crystal; space group; theory; result
Au18Cu6In3Sb4Se; I4/mmm, No. 139; ML-r²SCAN; average linear thermal expansivity at T = 300 K 17.8 10⁻⁶/K
B2Ge2O7; C2/c, No. 15; ML-r²SCAN, quasi-harmonic to first order; direction-averaged linear expansion coefficient α_L(300 K) computed with the r2SCAN functional 3.1 10⁻⁶/K
Ba2Zr3S8; C2/m; ML-r²SCAN, quasi-harmonic to first order; direction-averaged linear expansion coefficient α_L(300 K) computed with the r2SCAN functional 9.0 10⁻⁶/K
GeH2C2I4O16; P321, No. 150; ML-r²SCAN; average linear thermal expansivity at T = 300 K 16.0 10⁻⁶/K
Ni6Sn2Y3; Im-3m, No. 229; ML-r²SCAN, quasi-harmonic to first order; direction-averaged linear expansion coefficient α_L(300 K) computed with the r2SCAN functional 13.8 10⁻⁶/K
CuGe4Ir; P4/mmm, No. 123; ML-r²SCAN; average linear thermal expansivity at T = 300 K 13.3 10⁻⁶/K
Br3Cl2K15O5; C2/m, No. 12; ML-r²SCAN, quasi-harmonic to first order; direction-averaged linear expansion coefficient α_L(300 K) computed with the r2SCAN functional 30.6 10⁻⁶/K
CuLuMnSe2Te; R-3m, No. 166; ML-r²SCAN+rVV10, quasi-harmonic to first order; direction-averaged linear expansion coefficient α_L(300 K) computed with the r2SCAN functional 11.6 10⁻⁶/K